Machine-learning estimates, not calculations

monoclinic HfO2, substitutional B on the Hf sublattice paired with a Cu_Hf substitution by surrogate HSE06 (remark: shallow levels aren't counted) -> 0/-1 thermodynamic level (from VBM) 1.07 eV
4H-SiC, interstitial N and Ga substituting for Si side by side by ML-HSE06 -> binding energy of the neutral pair 1.59 eV